Predictions of a model fitted to DFT for real and hypothetical materials (not simulated directly).

We ran ML-r2SCAN on Cu<sub>8</sub>Si<sub>9</sub>Ni<sub>3</sub>Ag<sub>2</sub>Ir<sub>6</sub> (space group Amm2, #38) and found that its interband ε2 (2 eV) is 18.8.
We ran ML-r2SCAN on the Ba-Ta-Ga compound BaTaGa<sub>6</sub> (space group P4/mmm, #123) and found that its longitudinal sound speed is 4.01 km/s.
We ran ML-r2SCAN+rVV10 on the orthorhombic PdSi(101)/cubic NdSe(100) interface and found that its shortest distance across is 2.77 Å.
We ran ML-r2SCAN on a neutral missing Cu atom in Na<sub>3</sub>Tl<sub>3</sub>Cu<sub>2</sub>Al<sub>2</sub>Sn<sub>10</sub> (space group C2, #5) and found that its change of the net moment by a vacancy is 0.000 μB.
We ran ML-r2SCAN+rVV10 on Sc<sub>2</sub>TeAs<sub>2</sub>PdS<sub>4</sub> (space group Amm2, #38) and found that its wavelength (dip in reflectance) is 494 nm.
When Zr<sub>6</sub>NbGa<sub>3</sub>Co<sub>7</sub>Bi<sub>3</sub>Pb (space group I-42d, #122) (at 300 K) is calculated with ML-r2SCAN, the median speed (heat carriers) is 2.55 km/s.
When Sc3TiAl2Ga2Au5 (space group P4mm) is calculated with ML-r2SCAN, the cohesive energy is 4.26 eV/atom.
When Cu3Ag5 (space group C2/m) is calculated with ML-r2SCAN, the volume is 15.1 Å³ per atom.
We ran ML-r2SCAN on the Pd-Au-Zn compound Pd<sub>4</sub>Au<sub>5</sub>Zn<sub>2</sub> (space group P2/m, #10) and found that its daylight through a 10 nm film is 31.2 %.
We ran ML-r2SCAN on MgGaGe4N7 (space group Imm2) (at 300 K) and found that its lattice thermal conductivity is 74 W/(m K).
We ran ML-r2SCAN shifted to the HSE06 gap on the tantalum vanadium indium oxide Ta<sub>7</sub>V<sub>12</sub>InO<sub>31</sub> (space group Cmmm, #65) and found that its onset of direct absorption at 1 per μm is 2.07 eV.
When Fe<sub>2</sub>OF<sub>4</sub> (space group P2/m, #10) is calculated with ML-r2SCAN+U, the mean longitudinal polar phonon is 60.9 meV.
We ran ML-HSE06 on RbNa<sub>6</sub>SnBi<sub>2</sub>Se<sub>9</sub> (space group Pm, #6) and found that its predicted band gap with spin-orbit coupling is 0.37 eV.
We ran ML-r2SCAN on Ra<sub>6</sub>InGa<sub>3</sub>W<sub>2</sub>O<sub>18</sub> (space group C2, #5) (at 300 K) and found that its frequency below which heat is carried (90%) is 169 cm-1.
When InGeSe<sub>2</sub> (space group I4/mcm, #140) is calculated with ML-r2SCAN+rVV10, the mean interband ε2 from 800 to 2500 nm is 5.2.
We ran ML-r2SCAN on Rh2Pd4Bi (space group C2/m) and found that its width of hyperbolic range is 0.000 eV.
We ran ML-r2SCAN on SrIrFIn<sub>2</sub> (space group P4/nmm, #129) and found that its rms Fermi velocity is 5.83 ×10⁵ m/s.
We ran ML-r2SCAN+rVV10 on Pnma NiGe(001) on P42/mbc SeO2(100) and found that its shortest distance across is 1.86 Å.
When Ni(111) on BeO(10−10) (wurtzite structure) is calculated with ML-r2SCAN+rVV10 (remark: this method failed a lab check), the work of adhesion (at most twice the metal's surface energy) is 0.93 J/m².
We ran ML-r2SCAN on the Au-In-Ga compound Au<sub>2</sub>InGa<sub>2</sub> (space group P4<sub>2</sub>/mmc, #131) and found that its colour CIELAB (L*) is 88.7.
We ran ML-r2SCAN on SrPdRh2Ga (space group No. 44) and found that its interband ε2 (1.5 eV) is 24.7.
We ran ML-r2SCAN+rVV10 on Pt7InGe2 (space group I4/mmm) and found that its volume is 16.3 Å³ per atom.
When Cd vacancy in DyCd7Pb7S2O14 (space group Pmn21) (in the growth that favours it most) is calculated with ML-r2SCAN+rVV10 with HSE06 band edges (remark: further charges may be stable), the formation energy with Fermi level at valence band top (charge +2) is 1.52 eV.
We ran ML-r2SCAN + spin-orbit coupling on C<sub>16</sub>H<sub>12</sub>N<sub>2</sub>S<sub>3</sub> (space group P-1, #2) and found that its conduction spin splitting is 0.0 meV.